Surrogate-model predictions

{"formula": "I4/mmm NbPd3(001) on F-43m InP(100)", "xc": "ML-r2SCAN+rVV10", "remark": "this method failed a lab check: work of separation", "interface separation energy [J m⁻²]": 3.27}
{"formula": "LaMg3(110) (Fm-3m) on top of Rb2S3(100) (Cmc2_1)", "xc": "ML-r2SCAN+rVV10", "remark": "this method failed a lab check: work of separation", "interface separation energy [J m⁻²]": 1.8}
{"formula": "TiSe2(0001) (P-3m1) on top of KHoS2(0001) (R-3m)", "xc": "ML-r2SCAN+rVV10", "remark": "this method failed a lab check: work of separation", "interface separation energy [J m⁻²]": 0.31}
{"formula": "Fe(111) (Im-3m) on top of PdGe(111) (Pnma)", "xc": "ML-r2SCAN+rVV10", "interface separation energy [J m⁻²]": 3.6}
{"formula": "FePt(100) (P4/mmm) on top of NbRh3(100) (Pm-3m)", "xc": "ML-r2SCAN+rVV10", "interface separation energy [J m⁻²]": 5.15}
{"formula": "ZrB12(111) (Fm-3m) on top of YCu5(0001) (P6/mmm)", "xc": "ML-r2SCAN+rVV10", "interface separation energy [J m⁻²]": 5.24}
{"formula": "Cr2AlC(0001) (P6_3/mmc) on top of Nb5Se4(110) (I4/m)", "xc": "ML-r2SCAN+rVV10", "interface separation energy [J m⁻²]": 2.62}
{"formula": "Fm-3m TiN(100) on R-3c ScBO3(10-14)", "xc": "ML-r2SCAN+rVV10", "remark": "this method failed a lab check: work of separation", "interface separation energy [J m⁻²]": 0.92}
{"formula": "La(0001) (P6_3/mmc) on top of HgPo(100) (Fm-3m)", "xc": "ML-r2SCAN+rVV10", "interface separation energy [J m⁻²]": 2.63}
{"formula": "Pm-3m MgAu(110) on P6/mmm ThNi2(10-11)", "xc": "ML-r2SCAN+rVV10", "interface separation energy [J m⁻²]": 2.16}
{"formula": "WB2(0001) (P6_3/mmc) on top of PrN(100) (Fm-3m)", "xc": "ML-r2SCAN+rVV10", "remark": "this method failed a lab check: work of separation", "interface separation energy [J m⁻²]": 2.82}
{"formula": "In(110) (I4/mmm) on top of TbAsO4(110) (I4_1/amd)", "xc": "ML-r2SCAN+rVV10", "remark": "this method failed a lab check: work of separation", "interface separation energy [J m⁻²]": 0.53}
{"formula": "AuZn(110) (Pm-3m) on top of LiAlGe(110) (F-43m)", "xc": "ML-r2SCAN+rVV10", "remark": "this method failed a lab check: work of separation", "interface separation energy [J m⁻²]": 1.61}
{"formula": "LaBi(100) (Fm-3m) on top of YZn(110) (Pm-3m)", "xc": "ML-r2SCAN+rVV10", "interface separation energy [J m⁻²]": 1.44}
{"formula": "Al(111)/Ca-ended CaZrO3(010) stack", "xc": "ML-r2SCAN+rVV10", "remark": "this method failed a lab check: a work of adhesion's change between two substrates", "work of interfacial separation per unit area [J m⁻²]": 1.22}
{"formula": "ThTe(100) (Pm-3m) on top of Pd20Te7(01-12) (R-3)", "xc": "ML-r2SCAN+rVV10", "interface separation energy [J m⁻²]": 4.17}
{"formula": "TiAl(101)/Sc2O3(110) stack", "xc": "ML-r2SCAN+rVV10", "remark": "this method failed a lab check: a work of adhesion's change between two substrates", "work of interfacial separation per unit area [J m⁻²]": 1.58}
{"formula": "Cu(001)/BeO(11−20) stack", "xc": "ML-r2SCAN+rVV10", "remark": "this method failed a lab check: a work of adhesion's change between two substrates", "work of interfacial separation per unit area [J m⁻²]": 0.69}
{"formula": "Ir2Si(001) (Pnma) on top of YAg(100) (Pm-3m)", "xc": "ML-r2SCAN+rVV10", "interface separation energy [J m⁻²]": 4.31}
{"formula": "HoRh(100) (Pm-3m) on top of Ca4Sb2O(001) (I4/mmm)", "xc": "ML-r2SCAN+rVV10", "remark": "this method failed a lab check: work of separation", "interface separation energy [J m⁻²]": 2.02}
{"formula": "Sc(0001)/TiC(110) stack", "xc": "ML-r2SCAN+rVV10", "remark": "this method has passed no lab check, and failed one on pairs that react", "work of interfacial separation per unit area [J m⁻²]": 4.68}
{"formula": "TaSe3(10-1) (P2_1/m) on top of Ir(111) (Fm-3m)", "xc": "ML-r2SCAN+rVV10", "interface separation energy [J m⁻²]": 1.11}
{"formula": "P-3m1 Tm2O2S(0001) on P-3m1 BaMg2Bi2(0001)", "xc": "ML-r2SCAN+rVV10", "interface separation energy [J m⁻²]": 0.94}
{"formula": "WB(001) (I4_1/amd) on top of NdHg(100) (Pm-3m)", "xc": "ML-r2SCAN+rVV10", "interface separation energy [J m⁻²]": 3.23}